Machine-learning estimates, not calculations

[ML-r2SCAN+rVV10] Pm-3m TbMg(100) on Pm-3m FeRh(110): work of interfacial separation = 3.03 J m-2
[ML-r2SCAN+rVV10] Fm-3m TbAs(100) on R-3m Pt2Te3(0001): work of interfacial separation = 0.52 J m-2
[ML-r2SCAN+rVV10] ScNiSb(110) grown on Pr2O2Te(103): work of interfacial separation = 1.23 J m-2
[ML-r2SCAN+rVV10] Ta5Si3(110) grown on Sr3SnO(110): work of interfacial separation = 1.79 J m-2
[ML-r2SCAN+rVV10] NiO(100) grown on ThOS(001): work of interfacial separation = 0.74 J m-2
[ML-r2SCAN+rVV10] R32 Ni3Se2(01-12) on Im-3m Nb(111): work of interfacial separation = 3.77 J m-2
[ML-r2SCAN+rVV10] cubic C(100) grown on t-HfO2(100): work of interfacial separation = 1.35 J m-2
[ML-r2SCAN+rVV10] Nb2B3(010) grown on AgInS2(110) (remark: this method failed a lab check: work of separation): work of interfacial separation = 2.47 J m-2